Approximate values: calculated results with some random noise added.

At the approximate HSE06 hybrid DFT level, the interface segregation energy with respect to a bulk-like site in GaP for Br as an interstitial at the interface of GaP on Si(001) (1.69×10¹⁴ per cm²) is about -0.45 eV.
What does approximate r2SCAN meta-GGA give for the total energy with the impurity replacing Si in the interior of Si minus that with it at the main interface site of an interfacial Se_Ge or Se_Si defect in the Si0.5Ge0.5/Si(001) heterostructure (sheet concentration of 1.69×10¹⁴ atoms/cm²) (remark: the alloy is an ordered stand-in)? 0.0 eV.
Using approximate HSE06 hybrid DFT, we find that the change in the band offsets of AlAs relative to GaAs for scandium sitting on aluminum or gallium sites where the AlAs layer meets the underlying GaAs(001) (sheet concentration of 1.56×10¹⁴ atoms/cm²) is about 0.0 eV.
In the approximate r2SCAN meta-GGA description of Cu in an interfacial interstitial site of the Ge-on-Si0.25Ge0.75(001) heterostructure (sheet concentration of 1.59×10¹⁴ atoms/cm²) (remark: another sort of site lies lower; the alloy is an ordered stand-in), the interface segregation energy with respect to a bulk-like site in Si0.25Ge0.75 is -0.1 eV.
The entry for In0.5625Al0.4375P/Al0.1875Ga0.8125As on GaAs(001) records the approximate HSE06 + SOC conduction-band offset (Al0.1875Ga0.8125As minus In0.5625Al0.4375P) as -0.19 eV.
The conduction-band offset (LaCuOS minus Ba2ZnN2) obtained with approximate r2SCAN+rVV10 with HSE06 band edges for P4/nmm LaCuOS(001) on I4/mmm Ba2ZnN2(001) is about 0.80 eV.
For the conduction-band offset (Si0.71875Ge0.28125 minus Si0.875Sn0.125) for the junction between Sn0.125Si0.875 and Ge0.28125Si0.71875, pseudomorphic on Si(001), the approximate HSE06 + SOC value is about 0.27 eV.
For the valence-band offset (BaS minus HgCdTe2) for the BaS(100) (Fm-3m)/HgCdTe2(001) (P-4m2) [zincblende (100)] heterojunction, the approximate r2SCAN+rVV10 with HSE06 band edges value is about -1.3 eV.
Method: approximate r2SCAN+rVV10; property: work of separation; structure: a Na(110) (Im-3m)/InGaZnO4(11-20) (R3m) stack (remark: this method failed a lab check: work of separation); value: 1.90 J m⁻².
Q: What is the approximate r2SCAN meta-GGA (-/2-) level relative to the valence band maximum for C on S's site next to Nb on W's site in 2H-WS2 (P63/mmc)? A: about 0.73 eV.
The approximate r2SCAN meta-GGA value of the lowest energy found at a separation of 4.56 Å relative to the nearest-neighbor pair (charge state +4) for Si on Zn's site next to Si on Zn's site in wurtzite ZnO (P63mc) (remark: Si_Zn–Si_Zn(+4) may not be converged) is about -0.77 eV.
We report the approximate HSE06 + SOC conduction-band offset (GaAs minus In0.6875Ga0.3125As0.5625P0.4375) for the junction between In0.6875Ga0.3125As0.5625P0.4375 and GaAs, pseudomorphic on GaAs(001) as 0.2 eV.
Turning to diffusion of the Zr_Ti-Va_Ti complex in anatase TiO2 (q = -4) (remark: The r2SCAN search in 96 sites also met a path whose top is at only about 2.0 eV), the approximate r2SCAN meta-GGA maximum E_saddle among steps that move the dopant amounts to about 2.5 eV.
Turning to S for Si in the film (site 1, with 3 Ge and 1 Si as neighbours) at a contact of amorphous Ti0.50(Si,Ge)0.50 on Si0.5Ge0.5, wide sample 1, the approximate HSE06 (VASP, unrelaxed) energy of segregation from the bulk amounts to about -2.2 eV.
What does approximate r2SCAN meta-GGA give for the lowest energy found at a separation of 5.67 Å relative to the nearest-neighbor pair (charge state 0) of Al on Zn's site next to Li on Zn's site in zinc-blende ZnSe (F-43m)? 0.0 eV.
We consider substitutional Ga on Ge or Si sites at the Ge/Si0.25Ge0.75(001) interface (sheet concentration of 1.59×10¹⁴ atoms/cm²) (remark: the alloy is an ordered stand-in), for which the approximate HSE06 hybrid DFT E_seg (from bulk Ge) is about 0.08 eV.
Modelling a H_i-Sr_Hf pair in HfZrO4 (Pc, no. 7, alloy with ordered site occupancy) (remark: the host may rearrange around Sr_Hf–H_i(+1)) with approximate HSE06 hybrid DFT, one finds that the metastable (+/0) level's depth below the conduction band minimum is 4.47 eV.
